Source of all values: a machine-learned model estimating the named method's output, not calculations or measurements. Some random noise has been added.

The surrogate hybrid DFT (HSE06) data give the capture energy (drop in energy on adding one neutral interstitial to the neutral cluster) for the defect in diamond cubic Si made by adding the Au interstitial to a vacancy whose nearest neighbours include three Bi as 2.86 eV.
Entry for Au on Si's site next to In on Ge's site in zinc-blende SiGe (F-43m, an ordered alloy): surrogate hybrid DFT (HSE06) association energy (positive = bound) for neutral defects = 0.65 eV.
The table lists the surrogate hybrid DFT (HSE06) pair binding energy (neutral pair from neutral constituents, isolated defects minus complex) for the antimony–zirconium complex (Sb_Si–Zr_i) in diamond cubic Si (Fd-3m, cubic) as about 0.49 eV.
At the surrogate hybrid DFT (HSE06) level, the interstitial-to-cluster binding energy for the F interstitial attached to a vacancy whose nearest neighbours include four Sn in Si (remark: all defects neutral) is 1.3 eV.
In surrogate hybrid DFT (HSE06), the E_bind for neutral defects (isolated defects minus complex) associated with the Fe–Zn complex (Fe_Ge–Zn_i) in diamond-cubic germanium (Fd-3m) is 2.3 eV.
Estimated incremental binding energy (separate cluster and interstitial minus the combined complex, all neutral) for a vacancy with two P on neighbouring lattice sites in germanium with a single Fe interstitial attached (surrogate hybrid DFT (HSE06)): 3.6 eV.
What does surrogate hybrid DFT (HSE06) give for the Eb (positive means attraction) for neutral pair from neutral constituents of the Be-Nb pair (Be_Ge–Nbᵢ) in diamond-cubic germanium (Fd-3m, No. 227)? 2.2 eV.
Method: surrogate hybrid DFT (HSE06); property: vacancy-dopant cluster binding energy (amount by which the neutral cluster lies below all its isolated neutral parts); structure: a vacancy with three Sb and one Zn on neighbouring lattice sites in diamond cubic Si; value: 7.0 eV.
Note on an extra Cu atom between lattice sites attached to the dopant-decorated vacancy SbV in diamond-cubic Ge (Fd-3m): interstitial detachment energy (cost of moving the added interstitial far from the cluster, all species neutral) with surrogate hybrid DFT (HSE06) is about 3.3 eV.
The predicted pairing energy (neutral pair from neutral constituents, > 0 is attractive) for a Sb–Y defect pair (SbGe–YSi) in zinc-blende SiGe (atomically ordered alloy), using surrogate hybrid DFT (HSE06), is about 2.1 eV.
Checked the surrogate hybrid DFT (HSE06) overall binding energy for a cluster of three Se and one Si substituted next to a vacancy in diamond-cubic Ge (Fd-3m) (remark: all defects neutral) and got 6.2 eV.
At the surrogate hybrid DFT (HSE06) level, the incremental binding energy (separate cluster and interstitial minus the combined complex, all neutral) for the B_i defect trapped by a complex of one vacancy and one Be on adjoining lattice sites in Si is 6.14 eV.
